Machine-learning estimates, not calculations

{"formula": "Fm-3m AgBr(100) covered by Pm-3m NdCd(100)", "xc": "surrogate r²SCAN+rVV10", "remark": "this method failed a lab check: work of separation", "interfacial work of separation [J/m²]": 2}
{"formula": "Pm-3n Mo3Si(110) on P4/nmm LaCuOSe(100)", "xc": "surrogate r²SCAN+rVV10", "remark": "this method failed a lab check: work of separation", "interfacial work of separation [J/m²]": 2.3}
{"formula": "Fm-3m Mg2Si(111) covered by Im-3m Ta(100)", "xc": "surrogate r²SCAN+rVV10", "remark": "this method failed a lab check: work of separation", "interfacial work of separation [J/m²]": 2.31}
{"formula": "Fd-3m Y2Ti2O7(100) covered by R-3m BaSiF6(10-10)", "xc": "surrogate r²SCAN+rVV10", "interfacial work of separation [J/m²]": 0.94}
{"formula": "P4/mbm Hf3Si2(100) covered by P63/mmc Tl(10-10)", "xc": "surrogate r²SCAN+rVV10", "interfacial work of separation [J/m²]": 1.91}
{"formula": "I4/mmm Sr4P2O(110) covered by Pnma NiSi(011)", "xc": "surrogate r²SCAN+rVV10", "remark": "this method failed a lab check: work of separation", "interfacial work of separation [J/m²]": 1.18}
{"formula": "Pbcn Mo2C(010) covered by Fm-3m Ni(111)", "xc": "surrogate r²SCAN+rVV10", "interfacial work of separation [J/m²]": 4.39}
{"formula": "R-3m Th3N4(0001) covered by P21/c Ag2SiS3(001)", "xc": "surrogate r²SCAN+rVV10", "interfacial work of separation [J/m²]": 0.73}
{"formula": "I4/mmm MoSi2(001) covered by Fm-3m Ir(111)", "xc": "surrogate r²SCAN+rVV10", "interfacial work of separation [J/m²]": 4.69}
{"formula": "Fd-3m NdMg2(111) covered by Pm-3m SrMg(111)", "xc": "surrogate r²SCAN+rVV10", "interfacial work of separation [J/m²]": 1.65}
{"formula": "Pm-3m SrMg(100) on Pnma PdSi(011)", "xc": "surrogate r²SCAN+rVV10", "interfacial work of separation [J/m²]": 2.42}
{"formula": "F-43m AlSb(100) covered by Pnma Cr3C2(001)", "xc": "surrogate r²SCAN+rVV10", "remark": "this method failed a lab check: work of separation", "interfacial work of separation [J/m²]": 2.42}
{"formula": "CuAu(101)/HfN(110) stack", "xc": "surrogate r²SCAN+rVV10", "remark": "this method has passed no lab check, and failed one on pairs that react", "interfacial work of separation [J/m²]": 3.03}
{"formula": "Fdd2 Y3Ge5(010) covered by Fm-3m Ca(111)", "xc": "surrogate r²SCAN+rVV10", "interfacial work of separation [J/m²]": 1.58}
{"formula": "Fm-3m Pt(111) on P42/nmc ZrO2(001)", "xc": "surrogate r²SCAN+rVV10", "remark": "this method failed a lab check: work of separation", "interfacial work of separation [J/m²]": 1.42}
{"formula": "P6/mmm MgB2(10-11) covered by Fm-3m Cu(110)", "xc": "surrogate r²SCAN+rVV10", "interfacial work of separation [J/m²]": 2.59}